Estimated by a model fitted to DFT

crystal, symmetry, case, functional, remark, result
rhombohedral LaAlO3, -, nearest-neighbor pair of interstitial H and a Cl interstitial, surrogate HSE06, shallow levels aren't counted, transition level above valence band (0/-2) 4.53 eV
bixbyite In2O3, Ia-3, nearest-neighbour configuration of Al at a site normally held by In and an extra Cu atom between lattice sites, ML-HSE06, shallow levels aren't counted, ε(+3/+2) above the valence band maximum 0.23 eV
β-Si3N4, -, nearest-neighbour pair of the Li_i defect and the N vacancy, ML-predicted HSE06, shallow levels aren't counted, ε(0/-1) referenced to the valence band edge 3.89 eV
ferroelectric orthorhombic HfO2, -, Ti occupying one Hf site immediately neighbouring Ta at a site normally held by Hf, surrogate HSE06, shallow levels aren't counted, (+3/+2) level measured from the valence band maximum 0.3 eV